Estimated by a model fitted to DFT

c-Si, single N interstitial adjacent to interstitial Na by surrogate HSE06 → binding energy with the Fermi level at the conduction band's bottom 1.2 eV